Estimates, from a fitted model

# ML-estimated bandgap [eV]; ML-estimated Debye temperature θ_D [kelvins]; ML-estimated energy of formation [eV/atom]; ML-estimated bulk modulus [GPa]; ML-estimated total thermal conductivity [W/(m K)]
cubic InSb₀.₉₈Bi₀.₀₂ [F4̄3m]: 0.16 200 -0.14 47.2 8
SrCdP₄O₁₂: 5.87 430 -2.56 64 1.9
ZnS₀.₀₄O₀.₉₆: 3.18 420 -1.80 137 19
Sn₀.₆₁Ge₀.₃₉Se: 0.95 190 -0.40 37.4 0.9
Sb3Os0.75Ru0.25: 0.15 270 -0.16 108 2.7
SHg3(TeO3)2: 2.75 170 -0.90 33.5 1.0
KErS₁.₉O₀.₁: 3.91 300 -2.19 50 3.0
K₂La₂Gd₂ZnS₈: 3.09 250 -2.10 47.6 1.1
CaSiOSe2: 3.87 250 -1.94 35.9 1.8
NaCd0.03Be0.97As: 1.58 370 -0.46 43.9 10
SrNb₂In₂O₉: 3.80 420 -2.64 144 1.5
ZnS₀.₉₄Se₀.₀₆: 3.47 340 -1.05 76 10
LuZn₃Fe₄Ru₉O₂₇: 0.47 460 -1.52 213 4.5
FeCu₂GeO₄: 1.96 350 -1.31 113 2.7
YN0.85As0.15: 1.44 500 -1.83 143 5.2
Na₂Ga₂SiSe₆: 2.90 200 -0.93 25.9 1.0
BaLaCuS3: 2.38 260 -1.97 53 1.1
Rb₂MoNa₂S₄: 1.88 190 -1.17 19.1 1.2
FeN₀.₉₄P₀.₀₆O₃: 2.34 370 -0.87 58 4.5
K₃Cr₂Sb₃S₁₂: 1.38 210 -0.74 23.8 1.0
GdPSe₂O₈: 5.56 350 -2.11 61 1.8
TiCuO3: 2.52 450 -2.30 90 4.1
orthorhombic P₀.₉₆As₀.₀₄H₈N₄Cl [Pbcn]: 5.77 320 -0.38 16.5 1.7
PtI2: 1.66 120 -0.16 21.7 2.5
K₀.₀₂Cs₀.₉₈I₃: 1.72 86 -0.92 5.7 0.36
rhombohedral As₂CuBiSe₆ [R3̄]: 0.95 180 -0.19 34.2 1.0
ScSb₀.₉P₀.₁Pd: 0.26 320 -1.13 105 4.6
RbTi(CuS₂)₂: 1.69 260 -1.05 34.7 1.1
MnCrBiO5: 1.24 370 -1.88 95 1.9
Na₁.₂Y₀.₂₉Nb₀.₇₁Cl₆: 2.96 180 -1.75 12.5 0.71
hexagonal Cd₀.₅Zn₀.₀₉S₀.₅Se₀.₉₁ [P6₃mc]: 1.95 200 -0.41 40.6 0.77
Y₂TiCo₀.₉Mn₀.₁O₆: 1.84 520 -3.25 174 2.5